{"compound": "amorphous Zr52B25Ti23", "method": "ML-r²SCAN", "remark": "a learned potential made the glass; the modulus is about 15% above a fully relaxed glass's", "tensile modulus [GPa]": 103}
{"compound": "Ra2O3Cl3", "space_group": "Cm", "method": "ML-r²SCAN+U+rVV10", "formation enthalpy [eV per atom]": -2.16}
{"compound": "interface of GaAs with Al0.1875Ga0.8125As grown on AlAs0.375P0.625(001)", "method": "ML-HSE06 + SOC", "remark": "this method failed a lab check", "conduction band offset of the second layer with respect to the first layer [eV]": 0.10}
{"compound": "amorphous Ta61Si24Sr15 oxide", "method": "ML-r²SCAN+rVV10", "remark": "a learned potential made the glass", "tensile modulus [GPa]": 77}
{"compound": "glassy Si21.3Mg18.1O60.6", "method": "an ML model of a learned potential", "dens. [g/cc]": 2.56}
{"compound": "NiCuAs2S6", "space_group": "C2", "method": "ML-r²SCAN+rVV10", "electron effective mass [m0]": 3.2}
{"compound": "TeBrClO6", "space_group": "P2221", "method": "ML-r²SCAN+rVV10", "G [GPa]": 15.2}
{"compound": "Al23SnB8N32", "space_group": "P1", "method": "ML-r²SCAN", "average lattice thermal conductivity κ_L at 300 K without isotope scattering (Boltzmann transport equation, r2SCAN) [W/m·K]": 34}